At the ML-r2SCAN+U and HSE06 level, AcCrO3 (actinium chromium oxide) (Pm-3m, #221) shows a static dielectric constant of 27.
At the ML-r2SCAN+rVV10 level, Cs2YPuSe4 (cesium yttrium plutonium selenide) (P21, #4) shows a static dielectric constant of 12.
According to ML-r2SCAN and r2SCAN+rVV10, SrCaPN (Pm) has a static dielectric constant of 14.
According to ML-r2SCAN and r2SCAN+rVV10, B14H24C7S6 (P-1, #2) has a static dielectric constant of 3.8.
At the ML-r2SCAN level, Ag2HfO3 (Cm) shows a static dielectric constant of 15.
According to ML-r2SCAN, Na2CaBr4 (sodium calcium bromide) (Pnma, #62) has a static dielectric constant of 6.3.
At the ML-r2SCAN+U and HSE06 level, BaMn2F6 (barium manganese fluoride) (P-31m, #162) shows a static dielectric constant of 8.
According to ML-r2SCAN+rVV10, Fr2Hg3I8 (francium mercury iodide) (Cm, #8) has a static dielectric constant of 10.